These calculated values have been blurred a little, so none is exact.

Next is Mn substituting for Al, Ga or In at the In0.5Al0.5P/In0.5Ga0.5P(001) interface (1.55×10¹⁴ per cm²), where approximate HSE06 puts the ΔE_seg (In0.5Ga0.5P bulk → interface) at 0.0 eV.
In the case of As- or P-site C at the In0.5Al0.5As-on-InP(001) interface (0.72×10¹⁴ per cm²), the ΔE_seg (In0.5Al0.5As bulk → interface) from approximate r2SCAN is about 0.2 eV.
For the fluorine interstitial at the interface between In0.25Ga0.75As and the GaAs(001) substrate (1.56×10¹⁴ per cm²), approximate r2SCAN gives the ΔE_seg (In0.25Ga0.75As bulk → interface) as about -0.06 eV.
[approximate r2SCAN] The ΔE_seg (In0.5Ga0.5As bulk → interface) for Sc in place of Al, Ga or In at the interface of In0.5Al0.5As on In0.5Ga0.5As(001) (1.44×10¹⁴ per cm²) is about -0.02 eV.
For substitutional S on the As site at the In0.25Ga0.75As/GaAs(001) interface (1.56×10¹⁴ per cm²), approximate r2SCAN gives the ΔE_seg (GaAs bulk → interface) as -0.11 eV.
The short answer is that the approximate r2SCAN ΔE_seg (bulk Ge → interface) for In in place of Ge at the interface of GaAs on Ge(001) (1.55×10¹⁴ per cm²) is about -0.68 eV.
In this work, the ΔE_seg (GaAs bulk → interface) for H as an interstitial at the interface of Al0.25Ga0.75As on GaAs(001) (1.56×10¹⁴ per cm²) at the approximate HSE06 level is about -0.03 eV.
Evaluating the ΔE_seg (bulk Ge → interface) for tin substituted for germanium or silicon at the interface of Ge grown on Si(110) (1.59×10¹⁴ per cm²) with approximate HSE06 gives -0.03 eV.
The approximate r2SCAN ΔE_seg (Si0.5Ge0.5 bulk → interface) for B_Ge or B_Si at the Si0.5Ge0.5/Ge(001) heterointerface (1.55×10¹⁴ per cm²) (remark: the alloy is an ordered stand-in) is -0.13 eV.
The approximate HSE06 number for the ΔE_seg (bulk Ge → interface) of bismuth substituted for germanium or silicon at the interface of Ge grown on Si(001) (1.69×10¹⁴ per cm²) is about 0.0 eV.
The ΔE_seg (bulk Si → interface) obtained with approximate r2SCAN for Ga incorporated on Ge or Si sites at the boundary between the Si0.5Ge0.5 layer and the underlying Si(001) (1.69×10¹⁴ per cm²) (remark: the alloy is an ordered stand-in) is -0.17 eV.
Our approximate r2SCAN estimate of the ΔE_seg (InP bulk → interface) for Al- or In-site Mn at the In0.5Al0.5As-on-InP(001) interface (1.43×10¹⁴ per cm²) is about -0.11 eV.
Turning to interfacial Cl_i in GaAs/Ge(110) (1.46×10¹⁴ per cm²), the approximate HSE06 ΔE_seg (bulk Ge → interface) amounts to -0.42 eV.
